Surrogate-model predictions

ML-estimated hybrid DFT (HSE06) run on zinc-blende InP (space group F-43m), Ti on In's site next to interstitial Li (remark: shallow levels aren't counted) finished: trap level E_t − E_v (2+/+) = 0.67 eV
surrogate hybrid DFT (HSE06) run on 4H-silicon carbide, (As_Si + Zn_C) complex finished: complex binding energy (As_Si• + Zn_C• ⇌ (As_Si-Zn_C)••, positive = bound) = 0.25 eV
ML-predicted hybrid DFT (HSE06) run on BN (boron nitride) (space group F4̄3m, no. 216), (Li_B + Feᵢ) complex finished: complex binding energy (Fermi energy at the valence band edge, positive = bound) = 2.07 eV
ML-hybrid DFT (HSE06) run on bixbyite yttrium oxide, migration of the S_O–V_O pair, charge state 0 finished: migration barrier = 3.06 eV
surrogate hybrid DFT (HSE06) run on wurtzite gallium nitride (space group P6₃mc, no. 186), (Cd_Ga + Oᵢ) complex finished: complex binding energy (neutral pair from neutral constituents, positive = bound) = 0.73 eV
ML-estimated DFT (r2SCAN) run on tetragonal tin monoxide, niobium hopping between interstitial positions, charge state 0 finished: migration barrier = 1.05 eV
surrogate hybrid DFT (HSE06) run on o-hafnium oxide (space group Pca2₁, no. 29), (Ca_Hf + Niᵢ) complex finished: complex binding energy (Ca_Hf× + Niᵢ••• ⇌ (Ca_Hf-Niᵢ)•••, positive = bound) = 1.16 eV
ML-predicted hybrid DFT (HSE06) run on rhombohedral lanthanum aluminate, (Zn_Al + Cᵢ) complex (remark: shallow levels aren't counted) finished: trap level E_t − E_v (-/2-) = 4.07 eV
ML-estimated hybrid DFT (HSE06) run on 2H-tungsten disulfide, (Ge_W + Mnᵢ) complex (remark: shallow levels aren't counted) finished: trap level E_t − E_v (+/0) = 0.01 eV
surrogate hybrid DFT (HSE06) run on rutile tin dioxide (space group P4₂/mnm, no. 136), (K_Sn + P_O) complex finished: complex binding energy (K_Sn′ + P_O••••• ⇌ (K_Sn-P_O)••••, positive = bound) = 5.73 eV
surrogate hybrid DFT (HSE06) run on InGaZnO₄ (IGZO) (space group P2/m, no. 10), (B_Ga + V_Ga) complex, alloy in an ordered configuration (remark: shallow levels aren't counted) finished: trap level E_t − E_v (0/2-) = 1.64 eV
ML-predicted hybrid DFT (HSE06) run on β-silicon nitride, (C_N + Feᵢ) complex finished: complex binding energy (C_N× + Feᵢ• ⇌ (C_N-Feᵢ)•, positive = bound) = 1.37 eV
ML-hybrid DFT (HSE06) run on alpha-alumina, (Y_Al + Kᵢ) complex finished: complex binding energy (Y_Al× + Kᵢ′ ⇌ (Y_Al-Kᵢ)′, positive = bound) = 0.81 eV
surrogate hybrid DFT (HSE06) run on zincite (zinc oxide), (Fe_Zn + Li_Zn) complex (remark: shallow levels aren't counted) finished: trap level E_t − E_v (+/0) = 0.44 eV
surrogate DFT (r2SCAN) run on wurtzite beryllium oxide, vanadium hopping between interstitial positions, charge state 0 finished: migration barrier = 1.2 eV
ML-predicted hybrid DFT (HSE06) run on rutile titanium dioxide, (C_O + Nb_Ti) complex finished: complex binding energy (C_O′′ + Nb_Ti• ⇌ (C_O-Nb_Ti)′, positive = bound) = 0.3 eV
ML-hybrid DFT (HSE06) run on HfSiO4 (space group I41/amd), Zn on Hf's site next to a vacancy of Si finished: complex binding energy (Zn_Hf′ + V_Si× ⇌ (Zn_Hf-V_Si)′, positive = bound) = 1.02 eV
ML-estimated hybrid DFT (HSE06) run on cubic scandium oxide, (Zn_Sc + Crᵢ) complex (remark: shallow levels aren't counted) finished: trap depth E_c − E_t (0/-) = 1.18 eV
estimated hybrid DFT (HSE06) run on zinc-blende GaP (space group F-43m), Hf on Ga's site next to a vacancy of P (remark: shallow levels aren't counted) finished: trap level E_t − E_v (0/-) = 1.49 eV
ML-predicted hybrid DFT (HSE06) run on MgO (space group Fm-3m), Ni on Mg's site next to interstitial vanadium (V, which isn't a vacancy) finished: complex binding energy (Ni_Mg′′ + vanadiumᵢ× ⇌ (Ni_Mg-vanadiumᵢ)′′, positive = bound) = 1.57 eV
surrogate hybrid DFT (HSE06) run on wurtzite AlN (space group P63mc), Si on Al's site next to Si on N's site (remark: shallow levels aren't counted) finished: trap level E_t − E_v (2+/+) = 1.59 eV
surrogate hybrid DFT (HSE06) run on monoclinic zirconia (space group P2₁/c, no. 14), (Sb_Zr + Sn_Zr) complex finished: complex binding energy (Sb_Zr• + Sn_Zr× ⇌ (Sb_Zr-Sn_Zr)•, positive = bound) = 0.13 eV
ML-predicted hybrid DFT (HSE06) run on molybdenite (molybdenum disulfide) (space group P6₃/mmc, no. 194), (Be_Mo + Sb_Mo) complex finished: complex binding energy (Be_Mo′ + Sb_Mo′ ⇌ (Be_Mo-Sb_Mo)′′, positive = bound) = -0.01 eV
ML-hybrid DFT (HSE06) run on c-silicon, (P_Si + Cᵢ) complex finished: complex binding energy (P_Si• + Cᵢ′ + e⁻ ⇌ (P_Si-Cᵢ)′, positive = bound) = 1.11 eV
ML-predicted hybrid DFT (HSE06) run on monoclinic gallium oxide, (Ba_Ga + Re_Ga) complex (remark: shallow levels aren't counted) finished: trap level E_t − E_v (2+/+) = 1.82 eV
ML-hybrid DFT (HSE06) run on ZrSiO₄ (zirconium silicate) (space group I4₁/amd, no. 141), (Ta_Zr + Zn_Zr) complex (remark: shallow levels aren't counted) finished: trap depth E_c − E_t (2+/+) = 6.4 eV
surrogate hybrid DFT (HSE06) run on rutile germanium dioxide (space group P4₂/mnm, no. 136), (V_Ge + Clᵢ) complex (remark: shallow levels aren't counted) finished: trap level E_t − E_v (2+/+) = 0.45 eV
estimated hybrid DFT (HSE06) run on zinc blende Si₀.₅Ge₀.₅, (Au_Ge + B_Ge) complex, alloy in an ordered configuration finished: complex binding energy (Au_Ge′ + B_Ge′ ⇌ (Au_Ge-B_Ge)′′, positive = bound) = -0.2 eV
estimated hybrid DFT (HSE06) run on 2H-WSe2 (space group P63/mmc), Cl on Se's site next to Mg on W's site (remark: shallow levels aren't counted) finished: trap level E_t − E_v (+/0) = 0.07 eV
ML-estimated hybrid DFT (HSE06) run on diamond-cubic germanium, (Te_Ge + V_Ge) complex (remark: shallow levels aren't counted) finished: trap depth E_c − E_t (0/-) = 0.52 eV
ML-predicted hybrid DFT (HSE06) run on ceria (CeO2), manganese-on-cerium substitution complexed with a potassium-on-cerium substitution (remark: shallow levels aren't counted) finished: trap level E_t − E_v (0/-) = 1.11 eV
ML-estimated hybrid DFT (HSE06) run on zinc blende gallium arsenide (space group F4̄3m, no. 216), (Al_Ga + Cl_As) complex finished: complex binding energy (Fermi energy at the conduction band edge, positive = bound) = 0.36 eV